# Approximate values from a learned model for materials that may not exist (not calculations)

ML-r2SCAN with HSE06 band edges predicts that Zn on Mg's site in MgZnTe2 (Pmc21) (in the growth that favours it most) (remark: further charges may be stable) has a formation energy (E_F = E_g/2) of 0.00 eV.
ML-r2SCAN meta-GGA predicts that In-doped Ru at 500 K has a Gibbs free energy of grain boundary segregation of -0.75 eV.
ML-r2SCAN meta-GGA predicts that the interchange of one Mg atom and one Sn atom in Mg2PtSn (P6_3/mmc, no. 194) (charge: 0) has a total energy change on exchanging the positions of two nearby atoms of 1.02 eV.
ML-r2SCAN meta-GGA predicts that SrCuScTe3 (Pnma) has a ΔE_f of -1.32 eV/atom.
ML-RPBE gives the Na2GdYO4(001) surface (I-4m2, no. 119) a DFT-RPBE OH adsorption energy of 1.19 eV.
ML-r2SCAN on a learned potential's paths gives Ba vacancy migration in Ba3Ta2O8 (R-3m, no. 166) (ion charge: 2, path: the easiest) a diffusion energy barrier of 1.11 eV.
ML-r2SCAN+rVV10 gives the ZrSiO4 (100) (zircon type)–K (110) interface (remark: this method failed a lab check) an interfacial cleavage energy of 0.58 J/m².
ML-DD-r2SCANH with spin-orbit coupling gives TeSO4 (Ima2, no. 46) a predicted electronic band gap of 5.15 eV.
ML-r2SCAN meta-GGA predicts that the a-SiO2/a-HfO2 interface with Ho–Eu oxide interlayer (cation ratio 75:25) (remark: a learned potential made the glass; this method failed a lab check; the HfO2 is largely crystalline) has a change in threshold voltage of -0.374 V.
ML-r2SCAN+rVV10 with HSE06 band edges gives Mg3NF3 (100) covered by IrGe4 (10-10) (remark: this method failed a lab check) a barrier height Φ_Bn of 2.33 eV.
ML-r2SCAN meta-GGA predicts that Cu2LiGaO4 (P-3m1) has an ε_s of 12.2.
ML-r2SCAN meta-GGA predicts that the a-SiO2/a-HfO2 interface with Al–Te oxide interlayer (cation ratio 50:50) (remark: a learned potential made the glass; this method failed a lab check; the HfO2 is largely crystalline) has a change in threshold voltage of -0.374 V.